Predictions of a model fitted to DFT for known or invented materials (not simulated directly):

At the ML-r2SCAN level, orthorhombic LaNi$_{10}$Zr (space group Pmmm) shows a ΔH$_{f}$ of -0.24 eV atom⁻¹.